formula	space group	method	result
triclinic Sr3Ca3Sc4Te2O10	P-1, #2	ML-DFT-r2SCAN	electronic permittivity 4.67
cubic rubidium antimonide (Rb3Sb)	Fm-3m, #225	ML-DFT-HSE06	electronic permittivity 6.13
LiGa7Cu3Ag3S14	P21	ML-DFT-r2SCAN	electronic permittivity by r2SCAN 6.55
triclinic Cs3MnGa2H4O10	P-1, #2	ML-DFT-r2SCAN	electronic permittivity by r2SCAN 3.05
cubic Cd4Te3S	P-43m, #215	ML-r2SCAN and r2SCAN+rVV10	electronic permittivity 7.16
orthorhombic Zn2BeS3	Imm2, #44	ML-DFT-r2SCAN	electronic permittivity 5.29
tetragonal AgHg2InTe4	I-42m, #121	ML-r2SCAN and r2SCAN+rVV10	electronic permittivity 12.7
triclinic Ag8Sc6Ti6TaNb9O50	P1, #1	ML-DFT-r2SCAN	electronic permittivity 5.24
hexagonal K4Rb2Hf3O9	P-6m2, #187	ML-DFT-r2SCAN	electronic permittivity by r2SCAN 3.28
monoclinic Cd4BeO5	P2_1/c, #14	ML-DFT-r2SCAN	electronic permittivity by r2SCAN 5.23
monoclinic ScP5	P2_1/m, #11	ML-DFT-r2SCAN	electronic permittivity 13.6
V2(SO4)3	P21/c	ML-DFT-r2SCAN	electronic permittivity by r2SCAN 3.32
orthorhombic CdLiBr3	Pnma, #62	ML-r2SCAN and r2SCAN+rVV10	electronic permittivity 3.78
Cu2ZnTiTe4	I-42m	ML-DFT-r2SCAN	electronic permittivity 13.3
orthorhombic rubidium tetrafluoroberyllate (Rb2BeF4)	Pnma, #62	ML-DFT-r2SCAN	electronic permittivity 2.00
orthorhombic Sc2ZnS4	Pnma, #62	ML-DFT-r2SCAN	electronic permittivity 6.66